Machine-learning estimates:

At the ML-r²SCANh level, MgHgCd₂S₄ (I-42m) shows an electronic permittivity of 5.20. According to ML-r²SCAN+rVV10 with HSE06 band edges, monolayer SnSe₂ on a TaN (110) electrode (remark: this method failed a lab check) has an electron barrier of 0.22 eV. At the ML-r²SCAN+rVV10 level, the (010) surface of Y2Ge3 (Pmmn) shows a work function of 3.72 eV. According to an ML model of a dielectric-dependent hybrid + SOC, a NaTaO₃/LaScO₃ heterostructure on a (001) BaSn₀.₅Ti₀.₅O₃ substrate (remark: this method failed a lab check) has a hole barrier from the first layer into the second of 0.02 eV. According to ML-r²SCAN on a learned potential's paths, In vacancy diffusion in In₂B (C2/m) (path: the easiest) has a migration barrier of 0.33 eV. According to ML-r2SCAN, a LuB₂ contact on SiGe (100) has an interface energy of 1.25 J/m². At the ML-DD-r²SCANH with spin-orbit coupling level, NaTa(BO3)2 (R-3) shows an estimated band gap of 7.25 eV. According to ML-r2SCAN, KIn₂H₇(001) (C2/m) has a surface energy of 0.10 J/m².